Estimated by a model fitted to DFT

| crystal | theory | remark | result |
|---|---|---|---|
| Ag (111) [Fm-3m] on FeNi3 (100) [Pm-3m] | ML-r²SCAN+rVV10 | - | interface separation energy 3.07 J/m2 |
| I-42d AgGaSe2(103) on Cmcm BaZnOS(110) | ML-r²SCAN+rVV10 | - | interface separation energy 0.75 J/m2 |
| PbClF (001) [P4/nmm] on CuSbS2 (001) [Pnma] | ML-r²SCAN+rVV10 | - | interface separation energy 0.25 J/m2 |
| C2/c Pd5B2(100) on R-3 MgPdF6(0001) | ML-r²SCAN+rVV10 | this method failed a lab check: work of separation | interface separation energy 2.2 J/m2 |
| Hf3AlN (021) [Cmcm] on Tc (10-11) [P6_3/mmc] | ML-r²SCAN+rVV10 | - | interface separation energy 5.21 J/m2 |
| Pb (111)/N-terminated ε-TaN-structured TaN (11−21) interface | ML-r²SCAN+rVV10 | this method has passed no lab check, and failed one on pairs that react | work of interfacial separation per unit area 1.27 J/m2 |
| Co (100) [Fm-3m] on Ag2ZnSiO4 (010) [Pc] | ML-r²SCAN+rVV10 | this method failed a lab check: work of separation | interface separation energy 1.75 J/m2 |
| Fe2O3 (10-11) [R-3c] on BaGeF6 (01-12) [R-3m] | ML-r²SCAN+rVV10 | - | interface separation energy 0.61 J/m2 |
| IrO2 (100) [P4_2/mnm] on Na3OCl (110) [Pm-3m] | ML-r²SCAN+rVV10 | this method failed a lab check: work of separation | interface separation energy 1.31 J/m2 |
| F-43m AlAs(110) on R-3m RbDyO2(10-11) | ML-r²SCAN+rVV10 | - | interface separation energy 1.11 J/m2 |
| SiTe2 (0001) [P-3m1] on NbIr3 (100) [Pm-3m] | ML-r²SCAN+rVV10 | - | interface separation energy 2.9 J/m2 |
| CoSi (110) [P2_13] on ZrW2 (110) [Fd-3m] | ML-r²SCAN+rVV10 | - | interface separation energy 4.87 J/m2 |
| TiSe2 (0001) [P-3m1] on KHoS2 (0001) [R-3m] | ML-r²SCAN+rVV10 | this method failed a lab check: work of separation | interface separation energy 0.31 J/m2 |
| ZrB2 (11-20) [P6/mmm] on NaTmS2 (10-14) [R-3m] | ML-r²SCAN+rVV10 | this method failed a lab check: work of separation | interface separation energy 1.45 J/m2 |
| Im-3m Fe(110) on Cmce LaOS(201) | ML-r²SCAN+rVV10 | this method failed a lab check: work of separation | interface separation energy 1.76 J/m2 |
| ScPtSb (110) [F-43m] on La2TiO5 (001) [Pnma] | ML-r²SCAN+rVV10 | - | interface separation energy 1.48 J/m2 |
| WSi2 (001) [I4/mmm] on TiO (20-1) [C2/m] | ML-r²SCAN+rVV10 | - | interface separation energy 2.8 J/m2 |
| Fm-3m DyH2(110) on Fm-3m Ac(100) | ML-r²SCAN+rVV10 | - | interface separation energy 1.24 J/m2 |
| Ti2O (0001) [P-3m1] on Ru (10-11) [P6_3/mmc] | ML-r²SCAN+rVV10 | - | interface separation energy 6.47 J/m2 |
| La (111) [Fm-3m] on ZnO (10-10) [P6_3mc] | ML-r²SCAN+rVV10 | this method failed a lab check: work of separation | interface separation energy 2.34 J/m2 |
| HfB2 (11-20) [P6/mmm] on CdP2 (100) [Pna2_1] | ML-r²SCAN+rVV10 | this method failed a lab check: work of separation | interface separation energy 1.94 J/m2 |
| W (111) [Im-3m] on ZrPtGe (001) [Pnma] | ML-r²SCAN+rVV10 | - | interface separation energy 4.21 J/m2 |
| Tl (0001)/corundum-structured In2O3 (0001) interface | ML-r²SCAN+rVV10 | this method failed a lab check: a work of adhesion's change between two substrates | work of interfacial separation per unit area 1.08 J/m2 |
| CuAl2 (110) [I4/mcm] on Zr5Al3C (0001) [P6_3/mcm] | ML-r²SCAN+rVV10 | - | interface separation energy 3.76 J/m2 |
| Ni5Ge3 (100) [C2] on CaBr2 (100) [Pnnm] | ML-r²SCAN+rVV10 | this method failed a lab check: work of separation | interface separation energy 0.77 J/m2 |
| TlBiS2 (0001) [R-3m] on Sr2PdO3 (001) [Immm] | ML-r²SCAN+rVV10 | - | interface separation energy 0.31 J/m2 |
| Ca2AsI (0001) [R-3m] on InAs (111)A [F-43m] | ML-r²SCAN+rVV10 | - | interface separation energy 0.55 J/m2 |
| GaAs (100) [F-43m] on LaCrO3 (001) [Pnma] | ML-r²SCAN+rVV10 | - | interface separation energy 1.1 J/m2 |
| Ir3Si (101) [I4/mcm] on BeSiN2 (010) [Pna2_1] | ML-r²SCAN+rVV10 | this method failed a lab check: work of separation | interface separation energy 2.79 J/m2 |
| PdTe (10-10) [P6_3/mmc] on Nb3Al2C (110) [P4_132] | ML-r²SCAN+rVV10 | - | interface separation energy 2.55 J/m2 |
| AuI (001) [P4_2/ncm] on SrTiO3 (100) [Pm-3m] | ML-r²SCAN+rVV10 | - | interface separation energy 0.34 J/m2 |
| I-42m V3S(100) on Pm-3m ThRh3(100) | ML-r²SCAN+rVV10 | - | interface separation energy 4.58 J/m2 |